# Neural-network predictions for known or invented materials (not first-principles results)

When KAgNpS3 (space group Cmcm) is calculated with ML-r²SCAN+rVV10, the αV/3 at 300 K is 17.8 10⁻⁶/K.
When CdGaBiSiAs4 (space group Pc) is calculated with ML-r²SCANh, the total (electronic + ionic) dielectric constant is 17.0.
When amorphous Ge72Sc17La11 oxide is calculated with ML-DFT-r2SCAN (remark: a learned potential made the glass), the form. energy is -2.48 eV atom⁻¹.
We ran an ML model of a dielectric-dependent hybrid + SOC on the junction between β-(Al0.75In0.25)2O3 and β-Al0.75In0.5Ga0.75O3 on a (010) β-Al0.25In0.5Ga1.25O3 substrate (remark: this method failed a lab check) and found that its barrier height for holes going from β-Al1.5In0.5O3 to β-Al0.75In0.5Ga0.75O3 is -0.25 eV.
We ran ML-DFT-HSE06 on AgAuSe2 (space group P21/c) and found that its predicted E_gap is 0.44 eV.
We ran ML-RPBE on a (20-21)-oriented TeRu3 surface (space group P63/mmc) and found that its RPBE adsorption energy of OH is 0.29 eV.
When Ca2RhO5 (space group Pna21) is calculated with ML-DFT-r2SCAN, the rigidity modulus is 47.9 GPa.
We ran ML-DFT-HSE06 on BRhO3 (space group Pnma) and found that its predicted E_gap is 2.92 eV.
We ran ML-DFT-r2SCAN on the neutral oxygen vacancy in SnVO4 (space group P-421m) (O-rich regime) and found that its defect formation energy is 3.92 eV.
When Ag3PSe3 (space group P2/c) is calculated with ML-DFT-r2SCAN, the effective mass (holes) is 0.86 m_e.
When ZrTi5PdIN6 (space group P42/mmc) is calculated with ML-DFT-r2SCAN, the plasma frequency ωp is 3.49 eV.
We ran ML-DFT-r2SCAN on LaCd2InAg2Hg2Te8 (space group Cmmm) and found that its rigidity modulus is 13.5 GPa.